# Approximate values from a learned model for possibly hypothetical materials (not calculations)

GaIrMg (space group I2$_1$2$_1$2$_1$, #24) by ML-r2SCAN → E$_f$ -0.51 eV atom⁻¹
AlP/GaP$_{1-x}$Sb$_x$ (x = 0.4375) heterojunction on GaAs(001) by ML-HSE06 + spin-orbit coupling (remark: this method failed a lab check) → CBO (GaP$_{0.5625}$Sb$_{0.4375}$ relative to AlP) 0.69 eV
RuGa$_2$O$_5$ (space group P2/m, #10), neutral Ru vacancy ($\mathrm{V_{Ru}}$), Ru-rich limit by ML-r2SCAN → defect formation energy 4.09 eV
Mg3Sn on amorphous HfSiO4 by ML-r2SCAN (remark: a learned potential made the glass) → W$_{sep}$ (unrelaxed) 1.38 J/m^2
Ga$_3$Ru$_4$Cr (space group C2/m, #12) by ML-r2SCAN → intraband plasma frequency 3.71 eV
RbVSe3 (space group P63/mmc), (11-22) surface by ML-r²SCAN+rVV10 → surface energy γ 0.27 J/m^2
CuNb$_2$Hf (space group P4/nmm, #129), (2 1 4) facet by ML-r2SCAN → vacuum work function 3.98 eV
Ni (space group P63/mmc), dilute Co solute by ML-r2SCAN → enthalpy of solution from the pure element -0.06 eV
Mg2Ge2SbP3 (space group C2), S on P's site, in the growth that favours it most by ML-r²SCAN with HSE06 band edges (remark: further charges may be stable) → formation energy for E$_F$ in the middle of the band gap 1.53 eV
HfZr2S4 (space group C2/m) by ML-r2SCAN → predicted band-gap energy 0.00 eV
PbMgLa$_2$O$_6$ (space group R$\bar{3}$, #148), (10$\bar{1}$4) facet by ML-r2SCAN → surface energy γ 1.08 J/m^2
single-layer MoSSe (Se side down)/Ru(11$\bar{2}$0) interface by ML-r²SCAN+rVV10 → W$_{ad}$ (unrelaxed) 1.75 J/m^2
CdSe (space group F-43m), As on Se's site by ML-HSE06 (remark: further charges may be stable) → transition level ε(0/−1) measured from the VBM 0.73 eV
InY$_4$Se$_6$ (space group Cmcm, #63) by ML-r2SCAN → predicted band-gap energy 0.00 eV
Al$_7$Fe$_2$MgLa (space group Pbam, #55), (0 1 0) facet by an ML model of the study of adsorption in HSE06 (starting from r²SCAN's structures) → adsorption energy E$_{ads}$ of H at the HSE06 level -0.71 eV
Sn$_2$ZrO$_6$ (space group Pnnm, #58), (0 1 0) facet by ML-r2SCAN → valence band maximum below the vacuum level 7.70 eV
amorphous Si69Ta31 oxide by ML-r2SCAN (remark: a learned potential made the glass) → E$_{form}$ -2.93 eV atom⁻¹
Th$_3$B$_2$C$_3$ (space group P4/mmm, #123), (1 1 0) facet by ML-RPBE → adsorption energy of atomic hydrogen at the GGA-RPBE level -0.63 eV
silicon lanthanum hafnium oxide glass (Si$_{0.47}$La$_{0.34}$Hf$_{0.19}$O$_{1.83}$) by ML-r²SCAN with HSE06's shift (remark: a learned potential made the glass; this method failed a lab check) → predicted Tauc gap 6.18 eV
monolayer SnSe2 on Bi(01-12) by ML-r²SCAN+rVV10 with HSE06 band edges (remark: this method failed a lab check) → Schottky barrier height for electrons 0.12 eV
SnPtS (space group Pca2$_1$, #29) by ML-r2SCAN → r2SCAN high-frequency relative permittivity 17.7
Cmcm ZrSi2(021) on P-3m1 TiS2(0001) by ML-r²SCAN+rVV10 with HSE06 band edges (remark: this method failed a lab check) → Schottky barrier height for electrons 0.22 eV
niobium (Nb), dilute Rh solute by ML-r2SCAN → enthalpy of solution from the pure element -1.41 eV
Mo(110)/rutile-type IrO$_2$(100) interface by ML-r²SCAN+rVV10 (remark: this method failed a lab check) → work of separation (WoS) 4.77 J/m^2
Cs2Bi2NpS6 (space group C2/m) by ML-r²SCAN+rVV10 (remark: without LO-TO splitting) → highest phonon wavenumber at q = 0 (without LO–TO splitting) 295 1/cm
Se-Ge-Ga-Si glass (32 at.% Ge, 13 at.% Ga and 6 at.% Si, balance Se) by ML-r²SCAN+D3 (remark: a learned potential made the glass) → E$_{form}$ -0.23 eV atom⁻¹
C12H12CdTa4O5S (space group P-1) by ML-r²SCAN+rVV10 → conduction-band effective mass 6.3 m_0
YIr on CdSe(000-1) by ML-r²SCAN with HSE06 band edges (remark: this method failed a lab check) → Schottky barrier height for electrons -0.08 eV
single-layer GaTe/ZrN(100) interface by ML-r²SCAN+rVV10 → W$_{ad}$ (unrelaxed) 1.00 J/m^2
Zr$_2$HfUC$_4$ (space group R3m, #160), U vacancy migration, path: the easiest by ML-r²SCAN on a learned potential's paths → migration energy 3.60 eV
C$_{12}$H$_{10}$Cl$_3$NO$_3$S (space group P2$_1$/m, #11) by ML-r²SCAN+rVV10 → G 5.5 GPa
Ru(0001)/berlinite-type AlPO$_4$(10$\bar{1}$2) interface by ML-r²SCAN+rVV10 with HSE06 band edges → Schottky barrier height for electrons 2.88 eV